However they are worded, all statements below give machine-learned estimates of the named method's results, not calculations or measurements. Some random noise has been added.

Q: What is the estimated r2SCAN meta-GGA dopant segregation energy for the Pt_i defect at the interface that Si(111) forms with RhSn (remark: an idealized interface)? A: -1.84 eV.
Estimated r2SCAN meta-GGA puts the minimum segregation energy (interface minus semiconductor interior, at the most favourable site) for the S_Si substitutional defect sitting between the WNi4 film and the Si(110) surface (remark: an idealized interface) at -2.4 eV.
For the selenium-on-Ge substitution at the junction of WSi2 and Ge(110) (remark: an idealized interface), we find the estimated r2SCAN meta-GGA interface segregation energy (referenced to the dopant inside the semiconductor, negative if the best interface site attracts it) to be -2.1 eV.
The estimated r2SCAN meta-GGA number for the dopant segregation energy (positive if the dopant prefers the semiconductor interior to every interface site) of the Be_Si substitutional defect located at the Si(110)/YGe boundary (remark: an idealized interface) is -2.1 eV.
The predicted segregation energy (dopant energy at the best interface site minus that inside the semiconductor) for vanadium at an interstitial site sitting between the Yb3Ge5 film and the Ge(111) surface (remark: an idealized interface), using estimated r2SCAN meta-GGA, is -1.0 eV.
For reference, the estimated r2SCAN meta-GGA interface segregation energy (lowest-energy interface site minus semiconductor bulk site) for a single aluminum atom replacing Ge at the junction of PtAl2 and Ge(001) (remark: an idealized interface) is -0.77 eV.
The estimated r2SCAN meta-GGA functional places the dopant segregation energy (positive if the dopant prefers the semiconductor interior to every interface site) for Cu on Si(111) with an interstitial tantalum atom at the interface (remark: an idealized interface) at -1.23 eV.
Modelling an interface between TiSi and SiGe(001) containing an interstitial gold atom (remark: an idealized interface) with estimated r2SCAN meta-GGA, one finds that the segregation energy is -3.1 eV.
The estimated r2SCAN meta-GGA prediction for the segregation energy (energy change on moving the dopant from inside the semiconductor to its most stable interface site) of a single lithium interstitial at the interface of HfN on Si(110) (remark: an idealized interface) is about -0.6 eV.
The segregation energy (energy change on moving the dopant from inside the semiconductor to its most stable interface site) for one manganese atom in an interstitial position at the plane of contact between V2B3 and Si(001) (remark: an idealized interface), according to estimated r2SCAN meta-GGA, is about -2.8 eV.
The estimated r2SCAN meta-GGA data give the solute segregation energy (energy with the dopant at its preferred interface site less that with it in the semiconductor) for an extra molybdenum atom between lattice sites located at the Si(001)/YIn3 boundary (remark: an idealized interface) as -2.0 eV.
The estimated r2SCAN meta-GGA result for the interface segregation energy (referenced to the dopant inside the semiconductor, negative if the best interface site attracts it) of the ErBi/Si(111) interface with a single boron atom replacing Si (remark: an idealized interface) is -0.6 eV.
For reference, the estimated r2SCAN meta-GGA energy of segregation (dopant at the optimal interface site minus dopant in the semiconductor) for NiP3 on Si(110) with nitrogen at a site normally held by Si at the interface (remark: an idealized interface) is -2.13 eV.
For the phosphorus-on-Si substitution at the junction of NiGe and SiGe(001) (remark: an idealized interface), the dopant segregation energy (best interface site relative to the semiconductor interior, negative if the interface is preferred) expected from estimated r2SCAN meta-GGA is about -1.1 eV.
If estimated r2SCAN meta-GGA is used for an extra silver atom between lattice sites at the Ge(111) face beneath a layer of Cr3Ge (remark: an idealized interface), the resulting dopant segregation energy is -2.35 eV.
For a system consisting of the PtGa2/SiGe(110) heterointerface hosting substitutional indium (remark: an idealized interface), the estimated r2SCAN meta-GGA segregation energy (minimum dopant energy over interface sites minus its energy within the semiconductor) is -1.5 eV.
Applied to the NiSi (MnP type)/SiGe(001) interface with an interstitial palladium atom (remark: an idealized interface), estimated r2SCAN meta-GGA gives the solute segregation energy (energy with the dopant at its preferred interface site less that with it in the semiconductor) as -1.6 eV.
